Estimates, from a fitted model

For each compound: ML-estimated bandgap [electron volts]; ML-estimated Debye temperature [K]
Cd3B3Pt2Br3O10 2.59 275
LaAg2S3 (lanthanum silver sulfide) 2.06 228
BaSr3Nb2O9 (barium strontium niobium oxide) 4.19 373
Rb2Cr3Se3O16 1.95 306
Tl2Se3H 1.24 125
PrRbSeTe 2.43 189
SNi2O5 4.24 507
CuScSeO 2.07 300
LiMnH4F3O2 5.72 426
Rh(BrO3)3 2.55 228
ZnSb0.5As0.5 0.64 264
Nd2Cr2O9 (neodymium chromium oxide) 2.39 369
P-1 RbScTe3O8 3.81 253
GdSb2BiO8 3.26 386
VK(IO4)2 2.50 253
copper(I) tetrathiomolybdate (P-42m, No. 111) 1.66 248